Estimates, from a fitted model

Columns: ML-estimated ε_∞; ML-estimated bulk modulus B [GPa]; ML-estimated fusion temperature [K]; ML-estimated volume per atom [Å³]; ML-estimated Debye temperature [K]
Ta$_2$SnS$_6$ 12.4 46.5 1400 21 230
BiInSe$_2$Te (R$\bar{3}$m) 16.4 39.0 950 29 160
NaCoBr$_3$ 3.26 16.4 680 27 150
BVO$_4$ 3.74 34.4 1000 12.0 460
Ca2.48Mn0.5S4 5.4 58 1400 22 340
SeI$_6$ 8.1 9.1 380 42 99
Ag$_2$NiMnS$_4$ 9.7 59 1000 19.6 210
RbYO$_2$ 3.36 86 2100 17.0 400
S2Sc2Se 7.4 61 1800 22 350
Ca$_2$FeIO$_3$ 4.42 68 1600 16.8 320
PrFeB5O10 3.08 149 1400 9.6 630
SnH$_2$ 5.7 10.7 300 16.9 190
Al$_{0.56}$In$_{0.0285}$Fe$_{0.0015}$Ga$_{0.41}$N 4.55 199 2200 11.0 740
PbZr$_{0.8}$Ti$_{0.2}$O$_3$ 5.5 107 1500 14.1 330
Ca$_3$Ta$_2$Cl$_{16}$ 3.08 13.8 710 28 170
SrBe$_2$Sb$_2$ 10.5 54 1500 23 300
NiGa2Se4 (C2/m) 8.3 39.3 1200 22 210
Rb$_4$KSiAs$_3$ 5.6 17.8 960 34 150
ZnCu2SnSe3.17S0.83 8.6 63 1100 22 260
Nd2Pt2O5 (P42/m) 6.0 170 2000 13.6 340
Rb$_{0.01}$Li$_{0.99}$F 1.93 67 1100 8.4 680
CsCrP1.9Te0.1S7 4.86 18.0 1000 25 210
RbCoBr3 3.27 16.8 780 30 140
Li$_{0.85}$K$_{0.15}$I 3.46 17.3 740 30 180
Cs$_{13}$Pb$_3$Br$_{19}$ 2.92 10.4 830 43 110
Nb$_2$PbF$_{12}$ 2.60 21.6 550 15.0 220
CsNbSiO$_5$ 3.55 75 1600 15.6 400
Y$_2$Pb$_2$O$_5$ 4.78 65 1700 16.6 280
Rb2MgCl4 2.53 23.1 860 29 220
Ca$_6$TbAl$_5$O$_{15}$ 3.12 130 2000 12.5 580
Sm$_2$MnO$_4$ 4.26 141 2100 13.9 390